Estimated by a model fitted to DFT

Formula & Space group & Case & Theory & Result \\
\hline
HfO2 & Pca2_1 & potassium in an interstitial position paired with a hafnium interstitial & estimated HSE06 hybrid DFT & pair binding energy (> 0 is attractive) for Hf_i⁴⁺ + K_i⁺ -> (Hf_i-K_i)⁵⁺ -0.42 eV \\
3C-SiC & F-43m & F on C's site next to P on Si's site & ML-estimated HSE06 hybrid DFT & pair binding energy (> 0 is attractive) for F_C⁺ + P_Si⁺ + e⁻ -> (F_C-P_Si)⁺ 0.62 eV \\
cubic diamond (C) & - & hydrogen in an interstitial position paired with a nickel substitutional & estimated HSE06 hybrid DFT & pair binding energy (> 0 is attractive) for E_F at midgap 2.36 eV \\
quartz (SiO2) & P3_221 & substitutional iron on the silicon site paired with substitutional boron on the silicon site & estimated HSE06 hybrid DFT & pair binding energy (> 0 is attractive) for neutral pair from neutral constituents 1.06 eV \\
monoclinic ZrO2 & - & substitutional indium on the zirconium site paired with substitutional gallium on the zirconium site & ML-estimated HSE06 hybrid DFT & pair binding energy (> 0 is attractive) for Ga_Zr⁺ + In_Zr⁰ -> (Ga_Zr-In_Zr)⁺ 1.3 eV \\
beta-Ga2O3 & C2/m & La on Ga's site next to interstitial Ga & ML-predicted HSE06 hybrid DFT & pair binding energy (> 0 is attractive) for La_Ga⁰ + Ga_i⁺ -> (La_Ga-Ga_i)⁺ 0.27 eV \\
anatase TiO2 & - & substitutional tungsten on the titanium site paired with substitutional magnesium on the titanium site & surrogate HSE06 hybrid DFT & pair binding energy (> 0 is attractive) for Mg_Ti⁺ + W_Ti²⁺ -> (Mg_Ti-W_Ti)³⁺ 0.01 eV \\
β-Si3N4 & P6_3/m & substitutional phosphorus on the nitrogen site paired with substitutional magnesium on the silicon site & ML-HSE06 hybrid DFT & pair binding energy (> 0 is attractive) for Mg_Si⁰ + P_N²⁺ -> (Mg_Si-P_N)²⁺ 5.04 eV \\